Machine-learning estimates, not calculations

{"compound": "trigonal Ag2F(10-10) covered by orthorhombic FeAl6(001)", "method": "ML-predicted r2SCAN+rVV10", "work of separation [J/m²]": 3.19}
{"compound": "Ni2B(101)–Ti(0001) interface", "method": "ML-predicted r2SCAN+rVV10", "remark": "this method has passed no lab check, and failed one on pairs that react", "work of separation [J/m²]": 5.33}
{"compound": "cubic PbTe(100) covered by cubic MgAg(100)", "method": "ML-predicted r2SCAN+rVV10", "remark": "this method failed a lab check: work of separation", "work of separation [J/m²]": 1.01}
{"compound": "trigonal TiTe2(0001) covered by orthorhombic Y4C5(110)", "method": "ML-predicted r2SCAN+rVV10", "work of separation [J/m²]": 1.2}
{"compound": "RuAl(110) on Zr-ended ZrB2(0001) (aluminium diboride structure)", "method": "ML-predicted r2SCAN+rVV10", "remark": "this method has passed no lab check, and failed one on pairs that react", "work of separation [J/m²]": 4.71}
{"compound": "P6/mmm SrPd5(11-21) on Fd-3m LuRh2(111)", "method": "ML-predicted r2SCAN+rVV10", "work of separation [J/m²]": 3.58}
{"compound": "YSi(010)–Ru(0001) interface", "method": "ML-predicted r2SCAN+rVV10", "remark": "this method has passed no lab check, and failed one on pairs that react", "work of separation [J/m²]": 3.01}
{"compound": "orthorhombic NiGe(001) covered by hexagonal Hf(10-11)", "method": "ML-predicted r2SCAN+rVV10", "work of separation [J/m²]": 4.25}
{"compound": "cubic NiAl(110) covered by antifluorite Ir2P(110)", "method": "ML-predicted r2SCAN+rVV10", "work of separation [J/m²]": 4.12}
{"compound": "Im-3m Na(111) on P-6m2 WC(10-11)", "method": "ML-predicted r2SCAN+rVV10", "work of separation [J/m²]": 1.26}
{"compound": "R-3m B13C2(01-15) on P4/nmm PbClF(001)", "method": "ML-predicted r2SCAN+rVV10", "remark": "this method failed a lab check: work of separation", "work of separation [J/m²]": 0.85}
{"compound": "I-42d CuGaTe2(110) on F-43m LiAlGe(110)", "method": "ML-predicted r2SCAN+rVV10", "work of separation [J/m²]": 1.39}
{"compound": "cubic KTaO3(110) covered by tetragonal BaMoO4(001)", "method": "ML-predicted r2SCAN+rVV10", "work of separation [J/m²]": 0.82}
{"compound": "cubic SiC2N4(110) covered by hexagonal Ru(10-10)", "method": "ML-predicted r2SCAN+rVV10", "remark": "this method failed a lab check: work of separation", "work of separation [J/m²]": 0.89}
{"compound": "trigonal IrGe4(10-10) covered by fcc Au(110)", "method": "ML-predicted r2SCAN+rVV10", "work of separation [J/m²]": 2.04}
{"compound": "R-3m RbDyS2(10-11) on P-3m1 SrMg2N2(0001)", "method": "ML-predicted r2SCAN+rVV10", "work of separation [J/m²]": 0.55}
{"compound": "hexagonal LaSeF(0001) covered by monoclinic TaSb2(001)", "method": "ML-predicted r2SCAN+rVV10", "remark": "this method failed a lab check: work of separation", "work of separation [J/m²]": 0.65}
{"compound": "cubic GaN(110) covered by hexagonal Pd2Si(10-10)", "method": "ML-predicted r2SCAN+rVV10", "remark": "this method failed a lab check: work of separation", "work of separation [J/m²]": 2.28}
{"compound": "scheelite-type CaZnF4(001) covered by monoclinic BiVO4(010)", "method": "ML-predicted r2SCAN+rVV10", "work of separation [J/m²]": 1.27}
{"compound": "Y2SiO5(001)–Bi(0001) interface", "method": "ML-predicted r2SCAN+rVV10", "remark": "this method failed a lab check: a work of adhesion's change between two substrates", "work of separation [J/m²]": 0.43}
{"compound": "rhombohedral SnSb2Te4(0001) covered by cubic ThN(100)", "method": "ML-predicted r2SCAN+rVV10", "remark": "this method failed a lab check: work of separation", "work of separation [J/m²]": 1.39}
{"compound": "P6/mmm CoSn(10-10) on P63/mmc Ho(0001)", "method": "ML-predicted r2SCAN+rVV10", "work of separation [J/m²]": 3.34}
{"compound": "Fm-3m Al(111) on Pm-3m UO3(100)", "method": "ML-predicted r2SCAN+rVV10", "remark": "this method failed a lab check: work of separation", "work of separation [J/m²]": 1.77}
{"compound": "fcc Pd(110) covered by rhombohedral PtTe(0001)", "method": "ML-predicted r2SCAN+rVV10", "work of separation [J/m²]": 2.18}
{"compound": "monoclinic SrBi2O4(100) covered by hexagonal WSe2(0001)", "method": "ML-predicted r2SCAN+rVV10", "work of separation [J/m²]": 0.29}
{"compound": "Ta2Si(112)–Ca(001) interface", "method": "ML-predicted r2SCAN+rVV10", "remark": "this method has passed no lab check, and failed one on pairs that react", "work of separation [J/m²]": 2.18}
{"compound": "hexagonal MgB2(10-11) covered by hexagonal ZrNi3(10-10)", "method": "ML-predicted r2SCAN+rVV10", "work of separation [J/m²]": 3.78}
{"compound": "P21/m HfTe3(001) on Pnma ThSe2(001)", "method": "ML-predicted r2SCAN+rVV10", "remark": "this method failed a lab check: work of separation", "work of separation [J/m²]": 0.58}
{"compound": "Fd-3m ScNi2(111) on Fd-3m Ge(100)", "method": "ML-predicted r2SCAN+rVV10", "remark": "this method failed a lab check: work of separation", "work of separation [J/m²]": 2.72}
{"compound": "cubic ScSb(100) covered by cubic Yb(100)", "method": "ML-predicted r2SCAN+rVV10", "work of separation [J/m²]": 1.47}
{"compound": "Fm-3m ScSb(100) on Pm-3m ScAl3(110)", "method": "ML-predicted r2SCAN+rVV10", "work of separation [J/m²]": 1.63}
{"compound": "tetragonal BPO4(100) covered by tetragonal Sr3SiO5(101)", "method": "ML-predicted r2SCAN+rVV10", "work of separation [J/m²]": 1.44}